Properties predicted by machine learning for materials that may not exist

## Li₂Ag₆Al (space group P4₂/mnm)
ML-r2SCAN results
predicted bandgap: 0.00 eV

## ML SnSe supported on Ca₂N
ML-r2SCAN+rVV10 with HSE06 band edges results
remark: this method failed a lab check
Schottky barrier Φn: 0.65 eV

## GeW₂O₆(110) surface (space group P4₂/mnm)
ML-r2SCAN results
surface energy σ: 1.12 J/m^2

## NaPtH₃ (space group Cmcm)
ML-r2SCAN results
bulk modulus K: 44.8 GPa

## TaTe₂(20-1) on top of LiTaO₃(11-20)
ML-r2SCAN+rVV10 with HSE06 band edges results
remark: this method failed a lab check
Schottky barrier Φn: 1.82 eV

## MgCN₂ (space group P3₁), N interstitial
ML-r2SCAN with HSE06 band edges results
remark: further charges may be stable
(+/0) defect level above the top of the valence band: 0.92 eV

## Sc₈Zn₇CdS₂₀ (space group P3₁)
ML-r2SCAN+rVV10 results
remark: without LO-TO splitting
highest-frequency Γ mode without LO–TO splitting: 394 cm^-1

## Cd₃MgSe₄ (space group P-43m), neutral Cd vacancy, Cd-rich
ML-r2SCAN+rVV10 results
E_f: 3.96 eV